Approximate values from a learned model (not simulated directly):

When monoclinic PtNbF<sub>6</sub> (C2/m) is calculated with ML-r2SCAN meta-GGA, the estimated E<sub>gap</sub> is 0.88 eV.

When non-crystalline Ge<sub>0.5</sub>Al<sub>0.26</sub>Sc<sub>0.12</sub>Ti<sub>0.12</sub>O<sub>1.81</sub> is calculated with ML-r2SCAN meta-GGA (remark: a learned potential made the glass), the estimated E<sub>g</sub> (with band tails) is 3.46 eV.

We ran an ML model of a dielectric-dependent hybrid+SOC on the β-(Al<sub>x</sub>Ga<sub>1−x</sub>)<sub>2</sub>O<sub>3</sub> (x = 0.375)/β-Al<sub>x</sub>In<sub>1−x</sub>GaO<sub>3</sub> (x = 0.75) heterojunction (substrate: β-Lu<sub>2</sub>O<sub>3</sub>(001)) (remark: this method failed a lab check) and found that its conduction band offset (β-Al<sub>0.75</sub>In<sub>0.25</sub>GaO<sub>3</sub> relative to β-Al<sub>0.75</sub>Ga<sub>1.25</sub>O<sub>3</sub>) is -0.12 eV.

We ran ML-r2SCAN+rVV10 with HSE06 band edges on Rh (111) on top of YVO<sub>4</sub> (100) (zircon type) and found that its Schottky barrier Φ<sub>n</sub> is 0.66 eV.

When non-crystalline Ge<sub>0.24</sub>Te<sub>0.66</sub>Se<sub>0.1</sub> is calculated with an ML model of a learned potential, the mass density is 5.18 g/cc.

When the N<sub>C</sub> defect in hexagonal Al<sub>4</sub>SiC<sub>4</sub> (P6<sub>3</sub>mc) is calculated with ML-HSE06 hybrid DFT (remark: further charges may be stable), the (1+/0) defect level above the top of the valence band is 1.93 eV.

We ran ML-r2SCAN meta-GGA on Mn2AlP (P4/mmm) and found that its formation energy from the elements is -0.35 eV atom⁻¹.

We ran ML-r2SCAN+rVV10 on C14H8Ag2N8 (Cm) and found that its hole effective mass is 4.6 m_e.